Machine-learning estimates

crystal	space group	theory	remark	result
TmNi2Si2	I4/mmm	ML-r2SCAN meta-GGA	4f moments left out	largest atomic magnetic moment 0.202 μB
LaMo6Se8	R-3	ML-r2SCAN meta-GGA	-	C11 106 GPa